Q: What does ML-DFT-r2SCAN give for the (010) surface of Nd2As3Se in Cmme?
A: The WF is 4.79 eV.

Q: What does ML-r2SCAN+rVV10 give for a (101) slab of Ni4Pd in I4/m, no. 87?
A: The WF is 4.52 eV.

Task: estimate the ML-DFT-r2SCAN result for a (110) slab of BaAlSnCl in P4/nmm, no. 129.
Answer: WF 3.21 eV

Q: What does ML-r2SCAN+rVV10 give for the (20-1) surface of La6AuAs5 in C2/m?
A: The WF is 3.34 eV.

Task: estimate the ML-r2SCAN+rVV10 result for the (10-13) surface of TaTc2B6 in P6/mmm.
Answer: WF 4.74 eV

Task: estimate the ML-DFT-r2SCAN result for a (10-10) slab of Y2Si4NiIr in P63/m, no. 176.
Answer: WF 3.71 eV

Task: estimate the ML-DFT-r2SCAN result for a (001) slab of Mg8N5 in C2/m, no. 12.
Answer: WF 3.36 eV

Task: estimate the ML-DFT-r2SCAN result for a (110) slab of SrCa2MgAl9Ni7 in C2/m, no. 12.
Answer: WF 3.36 eV